ML-r²SCAN+rVV10 predicts that the interface between Pd (111) and TiO2-terminated cubic perovskite-type SrTiO₃ (001) (remark: this method failed a lab check) has an effective work of adhesion min(W_sep, 2γ_metal) of 1.38 J m⁻².

ML-DFT (r2SCAN) gives CuGa (space group Pm3̄m) a reflectivity (650 nm) of 80.5 %.

ML-r²SCAN+rVV10 with HSE06 band edges predicts that Ca (110) on top of cubic CuI (110) (remark: this method failed a lab check) has a Schottky barrier Φp of 1.70 eV.

ML-DFT (r2SCAN) gives SrTiIn₅ (space group P4/mmm) a mean ε2 over 800–2500 nm (interband only, no Drude term) of 42.6.

ML-DFT (r2SCAN) gives Nb₂FeRhBi₂ (space group I4̄2d) (at 300 K) a median phonon MFP for thermal transport of 54 nm.

ML-r²SCAN+rVV10 shifted to the HSE06 gap gives C₁₆H₁₄CoN₄O₂S₂ (space group P1̄) a photovoltaic efficiency limit of a 0.5 μm film from direct optical transitions of 1.5 %.

ML-DFT (r2SCAN) gives HfZrAu (space group P21/m) a product of electrical resistivity ρ and carrier mean free path λ of 22.4 ×10⁻¹⁶ Ω m².

ML-r²SCAN+rVV10 and r²SCAN gives V(S₂)(Sb₂S₆) (space group Cmce) a highest polar longitudinal optical phonon frequency of 497 cm^-1.